ML-r2SCAN+U gives PuCo(PO4)2 (space group C2/m) a largest magnetic moment from the spin density integrated over an atomic sphere of 3.39 Bohr magnetons. ML-r2SCAN+U gives Mo2Na5O5 (space group C2/c) a largest magnetic moment from the spin density integrated over an atomic sphere of 1.23 Bohr magnetons. ML-DFT-r2SCAN gives BaGeMoO6 (space group P-31c) a largest magnetic moment from the spin density integrated over an atomic sphere of 0.68 Bohr magnetons. ML-DFT-r2SCAN predicts that AuNiSe6Ta3 (space group P6_3/mmc) has a largest magnetic moment from the spin density integrated over an atomic sphere of 1.11 Bohr magnetons.